# A fitted model's guesses (not simulated directly)

[ML-r2SCAN+rVV10 with HSE06 band edges] TiAs4Se8 (P-3), titanium-on-arsenic antisite defect (TiAs), in the growth that favours it most (remark: further charges may be stable): defect formation energy E^f for a mid-gap Fermi level = 0.85 eV
[ML-r2SCAN+rVV10 with HSE06 band edges] K3NbSe4 (Pnma), hafnium dopant on a niobium site (HfNb), in the growth that favours it most (remark: further charges may be stable): defect formation energy E^f for a mid-gap Fermi level = 0.12 eV
[ML-r2SCAN with HSE06 band edges] CuNb3O8 (P2_1/c), strontium dopant on an oxygen site (SrO), in the growth that favours it most (remark: further charges may be stable): defect formation energy E^f for a mid-gap Fermi level = 5.54 eV
[ML-r2SCAN with HSE06 band edges] LiCdO (I4/mmm), vacant cadmium site (VCd), in the growth that favours it most (remark: further charges may be stable): defect formation energy E^f for a mid-gap Fermi level = 1.77 eV